Estimates, from a fitted model

# ML-estimated volume per atom [Å³]; ML-estimated formation enthalpy [eV/atom]
neodymium mercury oxide Nd2HgO4 | 16.27 -2.82
iron mercury sulfide Fe3HgS | 14.68 -0.13
Sr2Co6O11 | 11.27 -1.69
GdH6ClO4 | 10.39 -1.67
Si2NF5 | 14.50 -3.00
cesium europium scandium iodide Cs8Eu2ScI15 | 51.1 -1.76
CsVCl2O8 | 17.19 -0.79
Pr6Gd2O3Br3 | 24.2 -2.14
lanthanum copper antimonide La3Cu3Sb4 | 24.1 -0.90
Ga2(SeO3)3 (gallium selenite) | 13.94 -1.37
Li2Ca(CO3)2 | 10.54 -2.27
CdHg2AgI5Cl2 | 34.7 -0.55
AgLaSnO4 | 14.56 -2.24
monoclinic Se4MoCl6 (space group C2/c, #15) | 27.2 -0.58
K9Ga3As8O29 | 15.84 -1.91
Cd2SrAs4 | 24.9 -0.46
Cs4KRbGa2F12 | 19.33 -3.10
lithium hafnium fluoride Li5Hf2F13 | 10.94 -3.67
BaSb2H2F14 | 14.15 -2.57
Ba2DyB2O6Cl | 15.98 -3.23
CsTi2P3O12 | 13.52 -2.83
NdCo1.2N0.8Ge2 | 15.76 -0.72
I4InLa | 40.8 -1.29
barium molybdenum tungsten oxide BaMo0.96W0.04O4 | 16.57 -2.68